Estimates, from a fitted model

Columns: ML-estimated bulk modulus [GPa]; ML-estimated thermal conductivity κ [W/(m K)]; ML-estimated shear modulus [GPa]; ML-estimated formation enthalpy [eV/atom]; ML-estimated highest Γ-point phonon frequency [cm-1]
Ga$_8$S is 57 21.3 31.3 -0.20 289
CBr$_2$O$_6$ is 14.7 2.24 9.3 -0.15 1450
GdAgS2O8 is 68 1.54 25.7 -2.0 1207
Sc$_{0.1}$Lu$_{0.9}$ is 48.6 11.5 28.3 -0.12 160
MgH$_2$WO$_5$ [C2/c] is 58 2.42 33.1 -2.0 2471
Y2Ba2O5 is 101 1.94 48.7 -3.5 614
SrCe$_3$O$_7$ is 145 4.23 66 -3.6 583
CsZnPdF7 is 34.2 1.31 18.7 -2.2 614
Mg$_8$Al$_4$C$_7$ is 114 10.2 74 -0.15 689
LaTl$_6$Ga$_9$ is 55 14.4 18.8 -0.10 195
InIr$_3$ is 253 13.1 83 -0.06 216
Cr$_{0.2}$Fe$_{0.8}$O$_2$H is 143 5.2 67 -1.5 1850
YC2O2 [P4/mbm] is 91 6.8 36.4 -1.9 2106
Cu$_3$Al$_2$(SiO$_4$)$_3$ is 165 5.3 88 -2.6 1025
Ti$_{0.42}$V$_{0.58}$ is 131 13.0 33.4 -0.02 299
V0.9312Rb0.0388Sb2 is 79 2.71 37.0 -0.18 264